{"compound": "Tl2Cu2SnTe4", "space_group": "Fmm2", "method": "ML-PBE0", "volume [Å³/atom]": 29.7}
{"compound": "LaCeO2Se", "space_group": "P3m1", "method": "ML-r2SCAN", "electron density of states mass [m_e]": 3.2}
{"compound": "AgTiGeTaO6", "space_group": "F-43m", "method": "ML-r2SCAN", "volume [Å³/atom]": 12.1}
{"compound": "Pt(111) coating on Ti-terminated 211 MAX-structured Ti2GaC(0001)", "method": "ML-r2SCAN+rVV10", "remark": "this method failed a lab check", "work of adhesion (at most twice the metal's surface energy) [J/m²]": 4.12}